Estimates, from a fitted model

# ML-estimated static dielectric constant; ML-estimated polycrystalline bulk modulus [GPa]; ML-estimated enthalpy of formation [eV/atom]; ML-estimated bandgap [eV]; ML-estimated Debye temperature θ_D [K]
Pd0.04Cd0.96Cl2 | 7.6 24 -1.29 4.87 183
GeAu2Br10 | 6.2 10 -0.37 1.87 103
Mg0.97Fe0.03O | 10 170 -3.06 5.21 915
NaAgMoS4 | 10 24 -0.64 1.87 191
Sn2CN4 | 14 90 0.06 2.55 323
V6P8O49 | 5.3 17 -1.79 2.39 309
CuMn4Y2O12 | 18 180 -2.38 1.29 546
Tb0.1Bi0.9VO4 | 33 80 -2.06 2.64 315
Bi0.8Y0.2VO4 | 32 80 -2.18 2.65 329
NbTiErO6 | 26 160 -3.36 3.64 481
Cu2Br3 | 7.5 19 -0.55 1.90 148
Er0.98Ca0.02MnO3 | 17 180 -3.05 1.33 450
Fe0.93O0.9S0.1 | 20 150 -1.40 1.16 442
Rb0.05K0.95Br | 4.8 15 -2.04 7.14 166
SrZr0.8Ti0.2O3 | 57 150 -3.61 4.04 537
MnTa2ZrO8 | 25 160 -3.11 3.15 434
Ca0.86Eu0.14H2O2 | 9 41 -2.05 4.36 402
CuMn2C2O7 | 9 90 -1.65 2.78 440
SrBrI | 9 25 -2.24 5.54 156
InZn2TaO6 | 18 180 -2.30 3.78 431
In3SmO6 | 13 170 -2.39 3.22 403
Co4Mg3RbF15 | 5.8 79 -2.98 4.76 461
MnNd3Br11 | 10 28 -1.99 3.82 161
Ba1.97Sr0.03DyNbCe0.018O6.04 | 41 150 -3.42 3.76 429
HoSO3 | 11 100 -2.68 5.48 370
SI | 6.1 9 0.05 2.29 117
CuO7Ru2Sr2 | 20 150 -1.87 0.32 382
NaMgVS4 (Cmcm) | 10 31 -1.16 1.63 279
Pr0.9Ho0.1GeBO5 | 11 140 -2.88 5.46 493
CaW0.71Mo0.29O4 | 11 80 -2.75 4.34 350
TaNdBa2O6 | 39 140 -3.42 4.36 355
Zn3Bi2P3O12 (C2/c) | 12 68 -2.07 3.68 333